ML-r2SCAN+rVV10 predicts that P63/mmc WSe2(0001) on I4/mmm Ba2ZrO4(001) (remark: this method failed a lab check) has a work of separation of 0.38 J/m2.
ML-r2SCAN+rVV10 predicts that I4/mcm Ta2Si(101) on P3121 Te(10-10) (remark: this method failed a lab check) has a work of separation of 2.63 J/m2.